The numbers that follow are not calculations or measurements: all are machine-learned estimates of what the specified method would give. Some random noise has been added.

System: a nearest-neighbor V_O–Bi_Zr pair in ordered Hf₀.₅Zr₀.₅O₂ (Pc, ordered mixed crystal); functional: surrogate HSE06; binding energy (positive if they attract) (between neutral defects): 2.0 eV.
We consider the Ni_i defect at the junction of amorphous Ta0.9Nb0.1O2.5 and Si(100) (remark: an idealized interface; a learned potential made the glass), for which the surrogate r²SCAN solute segregation energy (energy with the dopant at its preferred interface site less that with it in the semiconductor) is about 0.2 eV.
Entry for one selenium atom in place of a host Si atom sitting between the Zr5Ge3 film and the Si(110) surface (remark: an idealized interface): surrogate r²SCAN interface segregation energy = -2.25 eV.
Surrogate r²SCAN interface segregation energy (lowest-energy interface site minus semiconductor bulk site) for Pt2Sn3 on Si(111) with interstitial chlorine at the interface (remark: an idealized interface): about -4.0 eV.
Surrogate HSE06 | the SiGaV cluster in diamond-cubic germanium (Fd-3m) | total binding energy (fully separated minus clustered, neutral charge states throughout) | 0.1 eV
The predicted interstitial detachment energy (cost of moving the added interstitial far from the cluster, all species neutral) for one nickel atom in an interstitial position trapped by the vacancy-dopant cluster Be2V in diamond cubic Si (Fd-3m), using surrogate HSE06, is 2.3 eV.
The surrogate HSE06 value of the binding energy (positive if they attract) (between neutral defects) for the S–Hf complex (S_N–Hf_i) in BN (No. 216) is about -0.2 eV.
As for a single gold interstitial added to a vacant site bordered by one C in substitutional positions in diamond-cubic Ge, the capture energy (drop in energy on adding one neutral interstitial to the neutral cluster) with surrogate HSE06 comes out at 4.9 eV.
The entry for the (N_i–Mn_Zn) defect complex in zinc blende ZnSe (#216) records the surrogate HSE06 binding energy of the complex (energy released on pairing) for neutral defects as about 4.05 eV.
The binding energy (positive if they attract) (between neutral defects) obtained with surrogate HSE06 for a Co_i-Hf_i pair in antiferrodistortive TiSrO3 is 0.23 eV.
Question: For the boron-on-Si substitution at the Si(110) face beneath a layer of AuZn (remark: an idealized interface), what is the segregation energy (negative when the best interface site is more stable than a site inside the semiconductor) in surrogate r²SCAN? Answer: -0.23 eV.
[surrogate r²SCAN] The dopant segregation energy (positive if the dopant prefers the semiconductor interior to every interface site) for zinc at a site normally held by Si at the plane of contact between amorphous Y2O3 and Si(100) (remark: an idealized interface; a learned potential made the glass) is -0.41 eV.
The solute segregation energy (energy with the dopant at its preferred interface site less that with it in the semiconductor) obtained with surrogate r²SCAN for IrGe on SiGe(110) with the bismuth-on-Si substitution at the interface (remark: an idealized interface) is -1.8 eV.
For one beryllium atom in place of a host Si atom sitting between the TaGe2 film and the Si(110) surface (remark: an idealized interface), the interfacial dopant segregation energy expected from surrogate r²SCAN is -1.7 eV.
